# Approximate values from a learned model for materials that may not exist

[ML-r²SCAN] Tm₆Sb₈Te₂PbAu₆ [P1̄, triclinic], temperature: 300: direction-averaged phonon thermal conductivity of the isotopically pure crystal at room temperature from the Boltzmann transport equation with r2SCAN = 1.06 W/(m·K)
[ML-r²SCAN] ScAs₄ [P4₁2₁2, tetragonal]: direction-averaged phonon thermal conductivity of the isotopically pure crystal at room temperature from the Boltzmann transport equation with r2SCAN = 2.47 W/(m·K)
[ML-r²SCAN+U+rVV10] Mn₃OsO₈ [R3̄m, rhombohedral], for T = 300 K: lattice contribution to thermal conductivity in the isotopically pure limit = 41 W/(m·K)
[ML-r²SCAN] Li₂BaGeS₄ [I4̄2m, tetragonal], for T = 300 K: lattice contribution to thermal conductivity in the isotopically pure limit = 3.4 W/(m·K)
[ML-r²SCAN] MgBeF4 [Cmcm]: direction-averaged phonon thermal conductivity of the isotopically pure crystal at room temperature from the Boltzmann transport equation with r2SCAN = 9.9 W/(m·K)
[ML-r²SCAN] MgB₂S₄ [R3m, rhombohedral], for T = 300 K: lattice contribution to thermal conductivity in the isotopically pure limit = 14.7 W/(m·K)
[ML-r²SCAN] InIrSbO6 [P-31c], at 300 K: lattice contribution to thermal conductivity in the isotopically pure limit = 12.7 W/(m·K)
[ML-r²SCAN] ordered NaSe₀.₅S₁.₅ [C2/m, monoclinic]: direction-averaged phonon thermal conductivity of the isotopically pure crystal at room temperature from the Boltzmann transport equation with r2SCAN = 1.24 W/(m·K)
[ML-r²SCAN+rVV10] Ba₉ZrSe₁₀O₃ [P1, triclinic], for T = 300 K: lattice contribution to thermal conductivity in the isotopically pure limit = 0.75 W/(m·K)
[ML-r²SCAN] SnAs₂Te₄ [R3̄m, rhombohedral]: direction-averaged phonon thermal conductivity of the isotopically pure crystal at room temperature from the Boltzmann transport equation with r2SCAN = 1.15 W/(m·K)
[ML-r²SCAN+rVV10] InAu₃Ga₃AlSe₈ [P2, monoclinic]: direction-averaged phonon thermal conductivity of the isotopically pure crystal at room temperature from the Boltzmann transport equation with r2SCAN = 0.74 W/(m·K)
[ML-r²SCAN] CaSiP₂ [Fdd2, orthorhombic]: direction-averaged phonon thermal conductivity of the isotopically pure crystal at room temperature from the Boltzmann transport equation with r2SCAN = 1.89 W/(m·K)